BaAs2F12 [C2, #5] / ML-r2SCAN+rVV10 (remark: without LO-TO splitting) / highest-frequency Γ mode without LO–TO splitting: 744 cm^-1
Ba6SrZr(BO3)6 [R-3], F on O's site / ML-r2SCAN with HSE06 band edges (remark: further charges may be stable) / (+/0) donor level above the valence band: 4.63 eV
NiCoSb6 [C2/m, #12] / ML-DFT (r2SCAN) / modulus of elasticity in shear: 51 GPa
Cd2ZnTe3 [Imm2], (031) surface / ML-DFT (r2SCAN) / γ_surf: 0.30 J m⁻²
AlCu5Ge [P4/mmm, #123] / ML-DFT (r2SCAN) / ħω_p: 7.72 eV
SrMnO3(100) grown on HfO2(010) (Pbca), coincidence cell 2 / ML-r2SCAN+rVV10 with HSE06 band edges / VBO (SrMnO3 − HfO2): 0.65 eV
(Ge,V)O_x-inserted amorphous SiO2/HfO2 (inserted cations: 75% Ge, 25% V) / ML-DFT (r2SCAN) (remark: a learned potential made the glass; this method failed a lab check; the HfO2 is largely crystalline) / V_t shift: -0.131 V
(Al,Gd)O_x-inserted amorphous SiO2/HfO2 (inserted cations: 75% Al, 25% Gd) / ML-DFT (r2SCAN) (remark: a learned potential made the glass; this method failed a lab check; the HfO2 is largely crystalline) / V_t shift: -0.046 V
Ga2AsP covered by a-Ti0.8Sc0.2O1.9 / ML-r2SCAN with hybrid band edges (remark: a learned potential made the glass; this method failed a lab check) / conduction band discontinuity (Ti0.8Sc0.2O1.9 minus Ga2AsP): 0.31 eV
Hf2Ir3Ge5 [Imm2] / ML-DFT (r2SCAN) / estimated E_gap: 0.00 eV
P41212 Ti5Si4(001) on Im-3m Na(100) / ML-r2SCAN+rVV10 (remark: this method failed a lab check) / interface separation energy: 1.28 J m⁻²
bilayer TaC4O4F(H2O)2 / ML-r2SCAN+rVV10 (remark: this method failed a lab check) / separation work: 0.377 J m⁻²
Mo2Ti2Ge3 [C2/m, #12], (201) slab / ML-DFT (r2SCAN) / work function Φ: 4.29 eV
AlGa6Sr2 [Cm, #8] / ML-DFT (r2SCAN) / B_0: 53 GPa
Zn2Mg2CsP3 [Pmmm, #47] / ML-DFT (r2SCAN) / formation energy: -0.63 eV atom⁻¹
RuAl(110) on YPO4(100) (zircon structure) / ML-r2SCAN+rVV10 (remark: this method failed a lab check) / work of interfacial separation per unit area: 0.84 J m⁻²
a-Ge–Sb–Te–Se (41 at.% Ge, 4 at.% Sb, 18 at.% Te and 37 at.% Se) / ML-r2SCAN+rVV10 (remark: a learned potential made the glass) / mass density ρ_m: 4.98 g cm⁻³
GaNaSb4 [Imm2, #44] / ML-r2SCAN+rVV10 (remark: without LO-TO splitting) / highest-frequency Γ mode without LO–TO splitting: 222 cm^-1
Cd2AuRh [P4/mmm, #123] / ML-DFT (r2SCAN) / ħω_p: 5.44 eV
C22H20Br2Sb4O6Te2 [P-1, #2] / ML-r2SCAN+rVV10 / electron effective mass: 2.22 m0
Ga3SiCN3 [C2, #5] / ML-DFT (r2SCAN) / estimated E_gap: 2.79 eV
Re(0001) on MoB2(10−14) (rhombohedral MoB2 structure) / ML-r2SCAN+rVV10 (remark: this method failed a lab check) / work of interfacial separation per unit area: 4.45 J m⁻²
Bi4Ge3O12(100) grown on BaSnO3(110), coincidence cell 2 / ML-r2SCAN+rVV10 with HSE06 band edges / VBO (Bi4Ge3O12 − BaSnO3): 0.36 eV
Bi3Ba [Pm-3m, #221] / ML-r2SCAN+rVV10 (remark: without LO-TO splitting) / highest-frequency Γ mode without LO–TO splitting: 107 cm^-1